# Learned estimates of DFT results for real and hypothetical materials

Calculations on Sb(0001) on Sn-ended SrSnO3(010) (orthorhombic perovskite structure) with ML-r²SCAN+rVV10 (remark: this method failed a lab check) yield a work of separation (WoS) of 0.6 J/m^2.
Calculations on NiIrAs (#129) with ML-DFT (r2SCAN) yield a bulk modulus of 220 GPa.
With ML-r²SCAN+rVV10 with HSE06 band edges, we obtain for a Zr5Si3(10-10) (P63/mcm)/BPO4(100) (I-4) stack (remark: this method failed a lab check) an n-type Schottky barrier height of 3.3 eV.
With ML-DFT (r2SCAN), we obtain for the (101) surface of Zr2Ag (I4/mcm) a surface energy σ of 1.6 J/m^2.
Calculations on SiH6F6N3As (R-3m) with ML-r²SCAN+rVV10 yield a conduction-band effective mass of 0.8 mₑ.
Calculations on Hf7NbC8 (#225) with ML-DFT (r2SCAN) (remark: without LO-TO splitting) yield a highest phonon wavenumber at q = 0 (without LO–TO splitting) of 689 cm⁻¹.
Calculations on substitutional Pd on the Sr site (Pd_{Sr}) in SrGeTeO6 (#149) with ML-hybrid DFT (HSE06) (remark: further charges may be stable) yield a (0/−1) thermodynamic transition level above the valence band edge of 4.0 eV.
Calculations on Al on Ge's site in SrBe3GeN4 (I41/a) with ML-hybrid DFT (HSE06) (remark: further charges may be stable) yield a (0/−1) thermodynamic transition level above the valence band edge of 0.5 eV.
Calculations on the (201) ThAgSn2 surface (#123) with ML-DFT (r2SCAN) yield an E_vac − EF of 3.7 eV.
Calculations on Y16InSi11 (P-4) with ML-DFT (r2SCAN) yield a shear modulus of 43 GPa.
Calculations on ScHf2B6 (#191) with ML-DFT (r2SCAN) yield an intrinsic resistivity at 300 K of 7 uOhm cm.
Calculations on Y2Os3Ir (R-3m) with ML-DFT (r2SCAN) yield a shear modulus of 62 GPa.